Formula  Space group  Theory  Estimated VBM–CBM gap [eV]
Rb2KMnCl6  C2/m  ML-r2SCAN+U  0.8
Cu2UBr6  C2/m  ML-r2SCAN+rVV10  0.7
Sr5Sn3Te10Ru4Rh6  P63/mmc  ML-DFT (r2SCAN)  0.0
Mn2Ga3AlO8  R-3m  ML-DFT (r2SCAN)  2.0
C24H24B2O6  P-1  ML-r2SCAN+rVV10  2.7
Hf2Ti4N5  C2/m  ML-DFT (r2SCAN)  0.0
HgBe2Se3  Cc  ML-vdW-DF3-opt2  1.5
Ca3C14O3  P-1  ML-r2SCAN+rVV10  0.0
Ba12Sr3MgO16  Cmme  ML-DFT (r2SCAN)  2.5
K4Mg2OsNbO6F6  I4/mmm  ML-r2SCAN+U+rVV10  1.0
Hf17MnO3  R3m  ML-DFT (r2SCAN)  0.0
GaCu2O4  Fd-3m  ML-DFT (r2SCAN)  0.0